Estimates for ideal, clean interfaces

formula & theory & remark & work of separation [J/m²] \\
\hline
BaHI(001) with a CaBr$_{2}$(010) overlayer & estimated r²SCAN+rVV10 & - & 0.2 \\
GaPO$_{4}$(01$\bar{1}$2) (berlinite type) with a Cd(0001) overlayer & estimated r²SCAN+rVV10 & this method failed a lab check: a work of adhesion's change between two substrates & 0.3 \\
Pm-3m Cu3Au(100) on Fddd Sc2Se3(001) & estimated r²SCAN+rVV10 & this method failed a lab check: work of separation & 1.3 \\
P63/mmc NiSb(0001) on P63/mmc V2GaC(0001) & estimated r²SCAN+rVV10 & - & 4.4 \\
Ca$_{4}$Al$_{6}$O$_{13}$(100) with a TaB$_{2}$(10$\bar{1}$2) overlayer & estimated r²SCAN+rVV10 & this method failed a lab check: work of separation & 1.8 \\
ZnGa$_{2}$Te$_{4}$(100) with a Pt$_{2}$Si(100) overlayer & estimated r²SCAN+rVV10 & this method failed a lab check: work of separation & 1.2 \\